Estimates, from a fitted model

Columns: ML-estimated band gap E_g [eV]; ML-estimated Debye characteristic temperature [K]
As<sub>2.85</sub>P<sub>0.15</sub>O<sub>5</sub>: 4.1 260
Dy0.99Gd0.01K4O2: 1.3 180
Cd<sub>0.83</sub>Zn<sub>0.17</sub>Se: 1.8 190
ZrTe2H4O10: 3.9 430
BaCuKSnSe<sub>4</sub>: 1.7 190
NaB0.03Fe0.97W2O8: 2.3 350
Cs<sub>2</sub>AgBiBr<sub>2.1</sub>I<sub>3.9</sub>: 2.0 120
Mn(SO<sub>3</sub>)<sub>2</sub>: 5.1 330
RbCeSiS<sub>4</sub>: 2.9 240
HgBi<sub>2</sub>Se<sub>4</sub>: 0.60 150
In<sub>0.3</sub>Ga<sub>0.9</sub>As<sub>0.7</sub>P<sub>0.1</sub>: 0.9 270
N<sub>0.85</sub>S<sub>0.15</sub>: 3.9 220
TiSeO: 0.51 300
B0.08C0.92: 3.6 1600
Mg10Ti3H4O18: 3.9 700
Ba<sub>2</sub>P<sub>2</sub>ZnO<sub>8</sub>: 6.2 360
CsEuSi<sub>0.99</sub>Ge<sub>0.01</sub>S<sub>4</sub>: 1.9 190
CsScSe2O8: 4.9 280
Ba<sub>3</sub>Nd<sub>6</sub>Co<sub>4</sub>O<sub>16</sub>: 2.1 360
Mg<sub>0.97</sub>Ga<sub>1.386</sub>Al<sub>0.594</sub>O<sub>4</sub>: 5.9 670
GaAgTePtSe<sub>3</sub>: 1.0 180
PdSe<sub>0.97</sub>O<sub>0.03</sub>: 0.42 220
LaBiS<sub>0.96</sub>Mo<sub>0.04</sub>SeO: 0.47 210
Ir<sub>2</sub>PbO<sub>6</sub>: 0.45 300